Estimated by a model fitted to DFT

| Compound | Method | Remark | Interfacial cleavage energy [J m⁻²] |
|---|---|---|---|
| Sr(111)/SrMoO4(112) interface | estimated r2SCAN+rVV10 | this method failed a lab check: a work of adhesion's change between two substrates | 0.9 |